Surrogate-model predictions

ML-estimated r2SCAN+rVV10 run on trigonal Ni2In3(0001) with a tetragonal Ta2Ni(110) overlayer finished: work of separation = 3.5 J/m²
ML-estimated r2SCAN+rVV10 run on Pm-3n Nb3Au(100) on Fm-3m LuN(100) (remark: this method failed a lab check: work of separation) finished: work of separation = 2.2 J/m²
ML-estimated r2SCAN+rVV10 run on monoclinic Ga2O3(100) with a tetragonal Nb5Se4(110) overlayer (remark: this method failed a lab check: work of separation) finished: work of separation = 0.5 J/m²
ML-estimated r2SCAN+rVV10 run on Fm-3m ThGe(100) on I-42m Cu2CdSnS4(001) (remark: this method failed a lab check: work of separation) finished: work of separation = 1.2 J/m²
ML-estimated r2SCAN+rVV10 run on perovskite GdScO3(001) with a cubic CsCl(110) overlayer finished: work of separation = 0.7 J/m²
ML-estimated r2SCAN+rVV10 run on rhombohedral NaHoS2(0001) with a tetragonal Bi2O2Se(112) overlayer finished: work of separation = 0.8 J/m²
ML-estimated r2SCAN+rVV10 run on hexagonal GaN(10-10) with a cubic YIr2(100) overlayer (remark: this method failed a lab check: work of separation) finished: work of separation = 2.9 J/m²
ML-estimated r2SCAN+rVV10 run on tetragonal Ga2AsP(112) [zincblende (110)] with an orthorhombic BaAu2P4(001) overlayer finished: work of separation = 1.1 J/m²
ML-estimated r2SCAN+rVV10 run on P-3m1 Ag2F(01-11) on C2/m NbAs2(001) finished: work of separation = 2.4 J/m²
ML-estimated r2SCAN+rVV10 run on tetragonal TeO2(110) with a monoclinic YTaO4(010) overlayer finished: work of separation = 0.7 J/m²
ML-estimated r2SCAN+rVV10 run on AlB2-type YSi2(10-10) with a tetragonal Ni2B(110) overlayer finished: work of separation = 4.6 J/m²
ML-estimated r2SCAN+rVV10 run on tetragonal LaCuOS(102) with a rhombohedral Ba2NF(10-14) overlayer finished: work of separation = 1 J/m²
ML-estimated r2SCAN+rVV10 run on M'-GdTaO4(001) with a hexagonal AlN(11-20) overlayer finished: work of separation = 3 J/m²
ML-estimated r2SCAN+rVV10 run on Pm-3m TbMg(100) on P-3m1 CaI2(0001) (remark: this method failed a lab check: work of separation) finished: work of separation = 0.6 J/m²
ML-estimated r2SCAN+rVV10 run on Cr(110)/VSi2(11−21) (C40 structure) (remark: this method has passed no lab check, and failed one on pairs that react) finished: work of separation = 4.2 J/m²
ML-estimated r2SCAN+rVV10 run on hexagonal NdGa2(0001) with a cubic YH2(110) overlayer finished: work of separation = 1.9 J/m²
ML-estimated r2SCAN+rVV10 run on hexagonal NdGa2(0001) with a CsCl-type TmTl(100) overlayer finished: work of separation = 2.7 J/m²
ML-estimated r2SCAN+rVV10 run on I4/mcm CoSn2(110) on Pnma Ca2Si(001) (remark: this method failed a lab check: work of separation) finished: work of separation = 1.5 J/m²
ML-estimated r2SCAN+rVV10 run on Cmcm LaRh(010) on Fm-3m K2SnCl6(110) (remark: this method failed a lab check: work of separation) finished: work of separation = 1.3 J/m²
ML-estimated r2SCAN+rVV10 run on tetragonal W2B(211) with a rock-salt TbAs(100) overlayer finished: work of separation = 2.6 J/m²
ML-estimated r2SCAN+rVV10 run on rock-salt InTe(100) with a tetragonal Mo2B(101) overlayer finished: work of separation = 2.1 J/m²
ML-estimated r2SCAN+rVV10 run on orthorhombic AuSn4(110) with a cubic ZrRh3(110) overlayer finished: work of separation = 3.6 J/m²
ML-estimated r2SCAN+rVV10 run on P63/mmc Cr2AlC(0001) on Im-3m Li(110) finished: work of separation = 2.2 J/m²
ML-estimated r2SCAN+rVV10 run on Nb(110) on PtSi(210) (MnP structure) (remark: this method has passed no lab check, and failed one on pairs that react) finished: work of separation = 3.6 J/m²